Machine-learning estimates, not calculations

Ca(100) on ZrTe(112̄0)
functional: ML-r2SCAN+rVV10
work of separation (WoS): 1.35 J/m²